Estimates for ideal, clean interfaces

hexagonal VP(10-10)/tetragonal CdSiAs2(101) by ML-estimated r2SCAN+rVV10 (remark: this method failed a lab check: work of separation) => interfacial work of separation 1.02 J m-2
L12 PaIr3(111)/face-centered cubic Pt(111) by ML-estimated r2SCAN+rVV10 => interfacial work of separation 4.71 J m-2